Estimated by a model fitted to DFT

estimated hybrid DFT (HSE06) predicts that O on N's site next to Zr on B's site in h-BN in P63/mmc (remark: shallow levels aren't counted) has a transition level ε(+/2+) measured from the VBM of 1.96 eV.

estimated DFT (r2SCAN) gives F diffusing interstitially in GaSb (q=-1) a migration barrier of 0.93 eV.

ML-hybrid DFT (HSE06) predicts that a Ni–Ta defect pair (Ni_i–Ta_Zr) in baddeleyite (ZrO2) (remark: shallow levels aren't counted) has a transition level ε(-/0) measured down from the CBM of 0.35 eV.

ML-predicted hybrid DFT (HSE06) predicts that a Be–S defect pair (Be_i–S_C) in 4H-SiC in P63mc has a pair binding energy (isolated defects minus complex) for S_C^{+} + Be_i^{0} -> (S_C–Be_i)^{+} of 0.63 eV.

estimated hybrid DFT (HSE06) gives an O–Zr defect pair (O_i–Zr_Al) in AlN a pair binding energy (isolated defects minus complex) for neutral defects of 2.38 eV.

ML-predicted hybrid DFT (HSE06) predicts that a Mn–Na defect pair (Mn_i–Na_Hf) in monoclinic HfO2 has a pair binding energy (isolated defects minus complex) for Na_Hf^{3-} + Mn_i^{3+} -> (Na_Hf–Mn_i)^{0} of 3.37 eV.

surrogate hybrid DFT (HSE06) gives Li on Si's site next to interstitial N in alpha-quartz SiO2 in P3221 a pair binding energy (isolated defects minus complex) for Li_Si^{2-} + N_i^{0} -> (Li_Si–N_i)^{2-} of 2.99 eV.

estimated hybrid DFT (HSE06) predicts that a H–Cu defect pair (H_i–Cu_Si) in sinoite (Si2N2O) (remark: shallow levels aren't counted) has a transition level ε(4-/2-) measured from the VBM of 6.31 eV.

ML-hybrid DFT (HSE06) gives a Sc–Fe defect pair (Sc_Ga–Fe_Ga) in β-Ga2O3 a pair binding energy (isolated defects minus complex) for neutral defects of 0.03 eV.

surrogate hybrid DFT (HSE06) predicts that interstitial F next to interstitial Si in diamond cubic Si in Fd-3m (remark: shallow levels aren't counted) has a transition level ε(-/+) measured from the VBM of 0.96 eV.

ML-hybrid DFT (HSE06) predicts that Zr on Al's site next to interstitial C in alpha-Al2O3 in R-3c (remark: shallow levels aren't counted) has a transition level ε(2-/-) measured down from the CBM of 1 eV.

surrogate hybrid DFT (HSE06) predicts that a F–As defect pair (F_i–As_N) in GaN has a pair binding energy (isolated defects minus complex) for As_N^{+} + F_i^{+} + h⁺ -> (As_N–F_i)^{3+} of 1.68 eV.

surrogate hybrid DFT (HSE06) gives a Fe–Cl defect pair (Fe_i–Cl_O) in ZnO (remark: shallow levels aren't counted) a transition level ε(2+/3+) measured from the VBM of 0.76 eV.

ML-hybrid DFT (HSE06) predicts that a vacancy of O next to a vacancy of Si in HfSiO4 in I41/amd has a pair binding energy (isolated defects minus complex) for Vac_O^{2+} + Vac_Si^{-} -> (Vac_O–Vac_Si)^{+} of 3.91 eV.

estimated hybrid DFT (HSE06) gives Ti migration by the interstitial mechanism in ZnSe in F-43m (zinc-blende, charge +1) a migration barrier of 1.34 eV.

ML-DFT (r2SCAN) predicts that Ti diffusing interstitially in MgO (q=0) has a migration barrier of 0.72 eV.

ML-hybrid DFT (HSE06) gives Be on In's site next to a vacancy of Zn in InGaZnO4 in P2/m (an ordered alloy) a pair binding energy (isolated defects minus complex) for Be_In^{-} + Vac_Zn^{-} -> (Be_In–Vac_Zn)^{2-} of 0.18 eV.

ML-DFT (r2SCAN) predicts that Ni-vacancy-assisted migration of Ni-site Ba in orthorhombic NiSi in Pnma has a migration barrier of 2.62 eV.

ML-estimated DFT (r2SCAN) predicts that Si diffusing interstitially in zinc-blende BAs in F-43m (q=+2) has a migration barrier of 1.65 eV.

surrogate hybrid DFT (HSE06) predicts that O on In's site next to P on In's site in bixbyite In2O3 in Ia-3 has a pair binding energy (isolated defects minus complex) for O_In^{-} + P_In^{2+} -> (O_In–P_In)^{+} of 1.89 eV.

ML-estimated hybrid DFT (HSE06) gives a Te–Ba defect pair (Te_O–Ba_Y) in cubic Y2O3 in Ia-3 a pair binding energy (isolated defects minus complex) for Ba_Y^{0} + Te_O^{3+} -> (Ba_Y–Te_O)^{3+} of 2.13 eV.

ML-hybrid DFT (HSE06) gives a Sn–Cu defect pair (Sn_In–Cu_In) in CuAu-I ordered GaInAs2 in P-4m2 (an ordered alloy) (remark: shallow levels aren't counted) an acceptor ionization energy (-/0) of 0.09 eV.

ML-DFT (r2SCAN) gives In diffusing interstitially in CdTe (q=+1) a migration barrier of 0.87 eV.

ML-hybrid DFT (HSE06) gives Al diffusing interstitially in ZnTe (q=0) a migration barrier of 1.03 eV.

ML-predicted hybrid DFT (HSE06) gives a Mn–Al defect pair (Mn_Zr–Al_Zr) in ZrHfO4 in Pc (an ordered alloy) a pair binding energy (isolated defects minus complex) for Al_Zr^{-} + Mn_Zr^{0} -> (Al_Zr–Mn_Zr)^{-} of 0.22 eV.

ML-hybrid DFT (HSE06) predicts that an O–vacancy defect pair (O_i–Vac_S) in 2H-MoS2 in P63/mmc (remark: shallow levels aren't counted) has a transition level ε(-/0) measured down from the CBM of 0.53 eV.

ML-predicted hybrid DFT (HSE06) predicts that Zn on Ge's site next to interstitial H in diamond-cubic Ge in Fd-3m has a pair binding energy (isolated defects minus complex) for E_F at midgap of 1.1 eV.

ML-estimated hybrid DFT (HSE06) gives a vacancy–I defect pair (Vac_Al–I_O) in rhombohedral AlLaO3 in R-3c a pair binding energy (isolated defects minus complex) for E_F at midgap of 2.15 eV.